## TmMg12In3Au8 (space group Pca21)
ML-DFT-r2SCAN results
bulk modulus B<sub>0</sub>: 74 GPa

## Ag<sub>5</sub>Zr<sub>3</sub> (space group I4/mcm, #140)
ML-DFT-r2SCAN results
bulk modulus B<sub>0</sub>: 112 GPa

## Sc<sub>4</sub>In<sub>4</sub>GaN<sub>9</sub> (space group P-1, #2)
ML-DFT-r2SCAN results
bulk modulus B<sub>0</sub>: 162 GPa

## Fe<sub>8</sub>O<sub>9</sub>(OH)<sub>6</sub> (space group C2/m, #12)
ML-r2SCAN+U results
bulk modulus B<sub>0</sub>: 107 GPa